Rough figures, taken from calculations and perturbed at random

approximate r2SCAN run on ZnTe, diffusion of the Be_Zn-V_Zn complex, doubly negative finished: Em (3D) = 1.59 eV
approximate r2SCAN run on Ru, H_i migration finished: migration barrier along [0 0 1] = 0.14 eV